Machine-learning estimates, not calculations

[ML-predicted HSE06] monoclinic HZO (No. 7), C at the O position complexed with Ca at the Zr position, an ordered alloy: binding energy (positive if they attract) (C_O(-2) + Ca_Zr(-2) → C_O–Ca_Zr(-4)) = -1.22 eV
[surrogate HSE06] monoclinic hafnium oxide (No. 14), C at the O position complexed with K at an interstitial site (remark: shallow levels aren't counted): transition level above valence band (0/-1) = 2.77 eV
[ML-predicted HSE06] 3C-silicon carbide, H at an interstitial site complexed with Na at an interstitial site (remark: shallow levels aren't counted): transition level below conduction band (+2/0) = 1.01 eV
[ML-predicted HSE06] α-quartz silica, K at an interstitial site complexed with interstitial O: binding energy (positive if they attract) (Fermi level at mid-gap) = 2.1 eV
[ML-predicted HSE06] cubic calcium fluoride (No. 225), Ca-vacancy-assisted migration of Ca-site Ta, fluorite-type, q=+1: migration barrier = 3.01 eV
[ML-predicted HSE06] CuAu-I ordered InGaAs2 (P-4m2), Mg on Ga's site next to a vacancy of Ga, an ordered alloy: binding energy (positive if they attract) (Fermi level at the conduction band's bottom) = -0.37 eV
[ML-estimated HSE06] 2H-molybdenum disulfide (No. 194), Cl at the S position complexed with Li at the Mo position: binding energy (positive if they attract) (Cl_S(+1) + Li_Mo(-2) → Cl_S–Li_Mo(-1)) = 1.94 eV
[ML-r2SCAN] orthorhombic yttrium fluoride (No. 62), Be_i migration, orthorhombic, q=+2: migration barrier = 1 eV
[estimated HSE06] bixbyite indium oxide (No. 206), B at the In position complexed with C at the In position: binding energy (positive if they attract) (between neutral defects) = 0.72 eV
[ML-estimated HSE06] cubic aluminum arsenide, Sr at the Al position complexed with N at an interstitial site: binding energy (positive if they attract) (Fermi level at mid-gap) = 0.21 eV
[estimated HSE06] cubic diamond (carbon), Cr on a lattice site complexed with Sb on a lattice site: binding energy (positive if they attract) (Cr_C(+1) + Sb_C(+1) → Cr_C–Sb_C(+2)) = -1.35 eV
[ML-predicted r2SCAN] cubic zinc sulfide (No. 216), Ru_i migration, zinc-blende, q=+1: migration barrier = 0.81 eV